Neither calculated nor measured, every value below is a machine-learned model's estimate of what the named method would find. Some random noise has been added.

This section concerns a single PMg2V defect in Si, whose full dissociation energy (cost of separating the cluster into a vacancy and individual dopants, all neutral) in ML-predicted HSE06 is 5.9 eV.
This section concerns the Nb_i defect held at a vacant site bordered by one C in substitutional positions in diamond cubic elemental silicon, whose neutral-interstitial binding energy in ML-predicted HSE06 is about 4.16 eV.
Within the ML-predicted HSE06 approximation, the binding energy (positive if they attract) (between neutral defects) for Cr on Si's site next to interstitial Al in diamond cubic Si (Fd-3m) takes the value 3.40 eV.
The short answer is that the ML-predicted r2SCAN+rVV10 film-substrate work of separation (including relaxation, with the impurity remaining on the surface where it is more stable) for Ru (0001) on LiF (001) with S at 0.57 monolayer coverage between them (remark: this method failed a lab check: a work of adhesion's change between two substrates) is about 0.5 J m⁻².
For a layer of Cr (110) on a substrate of PbWO4 (101) with Cr at a coverage of 1/3 ML sandwiched between them (remark: not checked against measurements), the work of separation after relaxation expected from ML-predicted r²SCAN is 1.8 J m⁻².
With the ML-predicted r2SCAN+rVV10 functional, the relaxed separation energy per unit area for the Mo (110)-on-La2SiO5 (100) interface carrying B at 1/2 monolayer coverage (remark: this method failed a lab check: a work of adhesion's change between two substrates) works out to about 1.4 J m⁻².
Entry for Sr_{Si}–Sn_{Ge} in zinc blende GeSi (ordered arrangement of the alloy atoms): ML-predicted HSE06 pairing energy (positive if bound) for neutral defects = 0.1 eV.
Question: For niobium in an interstitial position next to titanium in an interstitial position in diamond cubic silicon, what is the pair binding energy (positive if bound) for neutral defects in ML-predicted HSE06? Answer: 1.0 eV.
The ML-predicted r²SCAN prediction for the interface segregation energy (lowest-energy interface site minus semiconductor bulk site) of Ni5Ga3 on Si (001) with the Zn_i defect at the interface (remark: an idealized interface) is -1.69 eV.
